Estimated by a model fitted to DFT

{"formula": "In2O3", "sg": "Ia-3", "case": "migration of interstitial tin, bixbyite, charge +2", "xc": "ML-estimated HSE06", "diffusion barrier [eV]": 1.36}
{"formula": "zircon-type HfSiO4", "case": "Sc on the Hf sublattice with the B_Si substitutional defect as its nearest neighbour", "xc": "ML-estimated HSE06", "binding energy of the complex formed via B_Si(0) + Sc_Hf(-1) → B_Si–Sc_Hf(-1) [eV]": 0.2}
{"formula": "InGaZnO4", "sg": "P2/m", "case": "Al on In's site next to Sb on Ga's site, an ordered alloy", "xc": "ML-predicted HSE06", "binding energy of the pair in charge state +2 [eV]": 0.08}
{"formula": "zinc-blende GaAs", "case": "first-neighbour pair formed by Mg on the Ga sublattice and Hf on the Ga sublattice", "xc": "estimated HSE06", "binding energy (Fermi level at the conduction band's bottom) [eV]": 0.31}
{"formula": "CdTe", "case": "F on Te moving with a neighbouring V_Te, q = +3, zinc-blende", "xc": "surrogate r2SCAN", "migration barrier [eV]": 1.15}
{"formula": "sinoite (Si2N2O)", "case": "Mn_Si-Se_N pair", "xc": "surrogate HSE06", "pair binding energy for a Fermi level at the conduction band's bottom [eV]": -0.34}
{"formula": "monoclinic HfO2", "case": "Hf_O-Fe_i complex", "xc": "ML-predicted HSE06", "fixed-charge binding energy (q = -1) [eV]": 1.22}
{"formula": "zinc-blende GaSb", "sg": "F-43m", "case": "Hf at a site normally held by Ga and Se on the Sb sublattice on neighbouring sites", "xc": "ML-estimated HSE06", "pair binding energy for a Fermi level at the valence band's top [eV]": -0.14}
{"formula": "anatase TiO2", "case": "Ti_O substitutional defect next to the Li interstitial", "xc": "ML-estimated HSE06", "reaction energy gain for Ti_O(+6) + Li_i(+1) → Ti_O–Li_i(+7) [eV]": -0.29}
{"formula": "bulk 2H-WSe2", "case": "Ca-on-W substitution and Na at an interstitial site side by side", "xc": "ML-estimated HSE06", "binding energy of the neutral pair [eV]": 1.75}
{"formula": "4H-SiC", "case": "defect pair of vanadium at the carbon position and phosphorus at the carbon position", "xc": "surrogate DFT-HSE06", "binding energy E_b for neutral defects (positive = bound) [eV]": 0.94}
{"formula": "zinc-blende ZnS", "case": "W on the Zn sublattice paired with one Nb atom in place of a host Zn atom at nearest-neighbour distance", "xc": "estimated HSE06", "remark": "shallow levels aren't counted", "+1/0 ionization level above the VBM [eV]": 2.35}